Estimates, from a fitted model

# ML-estimated static dielectric constant ε(0); ML-estimated atomic volume [Å³]; ML-estimated band gap [electronvolts]
Ba₁.₈MgMoNi₀.₂O₆, 17 13.0 2.24
O1 P2 Si2, 9 18.2 2.50
PbTi0.4Hf0.6O3, 280 13.6 3.62
Ba1 O6 Pb1 Ti2, 330 12.7 3.37
CsSmHgF6, 9 17.7 5.13
Bi1 I4 Tl1, 18 42 1.73
Nb2 O8 Zn1 Zr1, 26 11.5 4.01
FeNd2O4, 22 13.5 1.81
Al2 La2 O7 Sr1 (I4/mmm), 21 12.1 5.15
Ba2 Mn1 S7 Si2, 10 25 3.42
CaSr6Co3Ge7O24, 10 14.7 3.24
Ho1 Nb1 O6 Ti1, 26 11.9 3.66
Li₆.₁PS₄.₂O₁.₀₅Cl₀.₉, 7.5 16.7 4.40
Sr4TbB3O10, 11 13.7 5.85
SrHf0.28Ti0.72O3, 150 12.4 3.30
Br1 I1 Pb1, 28 34 2.92